Values estimated by a neural network for known or invented materials (not calculations)

Q: What does ML-r²SCAN give for the (100) surface of Na2BiSbS4 (P21/m)?
A: The surface formation energy is 0.3 J m-2.

Q: What does ML-r²SCAN give for Sc$_3$Al$_3$Mo$_{20}$C$_{10}$ (Pmc2$_1$)?
A: The room-temperature resistivity is 82 uOhm cm.

Task: estimate the ML-r2SCAN with HSE06's shift result for non-crystalline Ge$_{52}$Se$_{34}$Sb$_8$S$_6$ (remark: a learned potential made the glass; this method failed a lab check).
Answer: estimated band gap energy by the Tauc method 0.6 eV

Task: estimate the ML-r²SCAN result for Mg$_2$Ga$_2$AsP$_3$ (C2).
Answer: average linear thermal expansion coefficient at 300 K 6 10⁻⁶/K

Task: estimate the ML-HSE result for Pb$_2$HfGeO$_6$ (R3m).
Answer: high-frequency relative permittivity 5.3

Task: estimate the ML-r2SCAN+U result for Sr$_2$Cd(BO$_3$)$_2$ (C2/m) (for T = 300 K).
Answer: isotopically pure lattice thermal conductivity 2.8 W m⁻¹ K⁻¹

Task: estimate the ML-r²SCAN result for the (001) surface of Sr2ZnPtO6 (I4/m).
Answer: surface formation energy 1.1 J m-2

Q: What does ML-r2SCAN+rVV10 give for the (001) surface of PtSeO3 (C2/m)?
A: The VBM depth below vacuum is 5.1 eV.

Task: estimate the ML model of a learned potential result for non-crystalline Si$_{0.66}$Ti$_{0.25}$Al$_{0.09}$O$_{1.19}$N$_{0.51}$.
Answer: density ρ 2.9 g/cm^3

Task: estimate the ML-r2SCAN+rVV10 result for bilayer TcTeSe (remark: this method failed a lab check).
Answer: work of separation W$_{sep}$ 0.33 J m-2

Task: estimate the ML-r²SCAN result for non-crystalline Si$_{0.77}$Ca$_{0.23}$O$_{0.51}$N$_{0.84}$ (remark: a learned potential made the glass).
Answer: low-frequency dielectric constant 9

Q: What does ML-RPBE give for HfIn$_4$Au$_4$(213) (I4/mmm)?
A: The RPBE E$_{ad}$(CO) is -0.9 eV.

Q: What does ML-r²SCAN give for Ni$_4$Nb$_2$O$_9$ (Pbcn)?
A: The average electron effective mass is 6 m0.

Task: estimate the ML-r²SCAN result for indium in tantalum at 700 K.
Answer: grain-boundary segregation free energy ΔG$_{seg}$ -0.4 eV

Q: What does ML-r2SCAN+rVV10 with HSE06 band edges give for a hexagonal NiAs(10$\bar{1}$0)/rhombohedral AlF$_3$(0001) stack (remark: this method failed a lab check)?
A: The Φ$_{Bn}$ is 3.6 eV.

Task: estimate the ML-r2SCAN+U result for NiMo$_2$O$_7$ (P2$_1$/c).
Answer: B$_0$ 38 GPa

Q: What does ML-r2SCAN+rVV10 with HSE06 band edges give for Pm-3m SrTiO3(100) on I41/amd HfSiO4(110)?
A: The band offset VBM(SrTiO$_3$) − VBM(HfSiO$_4$) is 1.2 eV.

Task: estimate the ML-r2SCAN with HSE06's shift result for amorphous As23Ge39S21Se17 (remark: a learned potential made the glass; this method failed a lab check).
Answer: estimated band gap energy by the Tauc method 0.9 eV

Q: What does ML-r²SCAN give for SrY₂ZnSiGe (R3m, No. 160) (remark: without LO-TO splitting)?
A: The highest phonon wavenumber at q = 0 (without LO–TO splitting) is 268 1/cm.

Task: estimate the ML-r²SCAN result for boron in aluminum at 400 K.
Answer: grain-boundary segregation free energy ΔG$_{seg}$ -0.9 eV

Q: What does ML-r2SCAN+rVV10 give for monolayer HfS2 on HfTe2?
A: The unrelaxed work of separation W$_{sep}$ is 0.2 J m-2.

Q: What does ML-r²SCAN give for ordered ZrAs$_{0.5}$P$_{0.5}$ (P6$_3$/mmc)?
A: The estimated bandgap is 0.0 eV.

Task: estimate the ML-r²SCAN result for BiSn$_3$O$_8$ (P6$_3$mc) (remark: without LO-TO splitting).
Answer: highest phonon wavenumber at q = 0 (without LO–TO splitting) 689 1/cm

Task: estimate the ML-r2SCAN+rVV10 result for Y$_2$TeI$_2$(0001) (P$\bar{3}$1m).
Answer: E$_{vac}$ − E$_F$ 3.5 eV